{"compound": "TiGa2", "space_group": "#70", "system": "Ga_i diffusion, path: the easiest", "method": "ML-r2SCAN on a learned potential's paths", "migration energy barrier [eV]": 0.12}
{"compound": "Ti7Tc3O20", "space_group": "#109", "system": "O diffusion via vacancies, ion charge: -2, path: the easiest", "method": "ML-r2SCAN+U on a learned potential's paths", "migration energy barrier [eV]": 1.01}
{"compound": "Ca3Pb2O7", "space_group": "#15", "system": "O diffusion via vacancies, ion charge: -2, path: the easiest", "method": "ML-r2SCAN on a learned potential's paths", "migration energy barrier [eV]": 0.72}
{"compound": "Fe", "space_group": "Fm-3m", "system": "Fe migration by the vacancy mechanism, path: the easiest", "method": "ML-r2SCAN on a learned potential's paths", "migration energy barrier [eV]": 0.66}
{"compound": "Ca3Pd3Ge", "space_group": "#63", "system": "Ca diffusion via vacancies, path: the easiest", "method": "ML-r2SCAN on a learned potential's paths", "migration energy barrier [eV]": 0.54}
{"compound": "Y3CuO6", "space_group": "Ia-3", "system": "O migration by the vacancy mechanism, charge: -2, path: the easiest", "method": "ML-r2SCAN on a learned potential's paths", "migration energy barrier [eV]": 0.84}
{"compound": "Cd2TiO4", "space_group": "P4122", "system": "Cd migration by the interstitial mechanism, charge: 2, path: the easiest", "method": "ML-r2SCAN on a learned potential's paths", "migration energy barrier [eV]": 0.03}
{"compound": "Cu2CdGeS4", "space_group": "I-4", "system": "Cu migration by the interstitial mechanism, charge: 1, path: the easiest", "method": "ML-r2SCAN on a learned potential's paths", "migration energy barrier [eV]": 0.18}
{"compound": "CdSiHg4Se7", "space_group": "#160", "system": "Hg diffusion via vacancies, ion charge: 2, path: the easiest", "method": "ML-r2SCAN on a learned potential's paths", "migration energy barrier [eV]": 0.71}
{"compound": "zincblende zinc telluride", "system": "Zn diffusion via vacancies, ion charge: 2, path: the easiest", "method": "ML-r2SCAN+rVV10 on a learned potential's paths", "migration energy barrier [eV]": 1.27}
{"compound": "barium titanate (BaTiO3)", "space_group": "#221", "system": "O diffusion via vacancies, ion charge: -2, path: the easiest", "method": "ML-HSE06 on a learned potential's paths", "migration energy barrier [eV]": 0.56}
{"compound": "GdTiF3", "space_group": "#62", "system": "Gd diffusion via vacancies, ion charge: 3, path: the easiest", "method": "ML-r2SCAN+U on a learned potential's paths", "migration energy barrier [eV]": 2.35}
{"compound": "CaTi4O9", "space_group": "#59", "system": "Ca_i diffusion, ion charge: 2, path: the easiest", "method": "ML-r2SCAN on a learned potential's paths", "migration energy barrier [eV]": 2.22}
{"compound": "Ra2SiS4", "space_group": "#62", "system": "Ra_i diffusion, ion charge: 2, path: the easiest", "method": "ML-HSE06 on a learned potential's paths", "migration energy barrier [eV]": 0.60}
{"compound": "nitrogen (N)", "space_group": "#227", "system": "N diffusion via vacancies, path: the easiest", "method": "ML-r2SCAN on a learned potential's paths", "migration energy barrier [eV]": 0.99}
{"compound": "CdNiTi2O7", "space_group": "#63", "system": "O diffusion via vacancies, ion charge: -2, path: the easiest", "method": "ML-r2SCAN on a learned potential's paths", "migration energy barrier [eV]": 0.82}